compound & symmetry & system & theory & ionisation energy [eV] \\
\hline
ThO2I2 & C2/m & (001) surface, from the bulk band edges & ML-HSE06 & 6.6 \\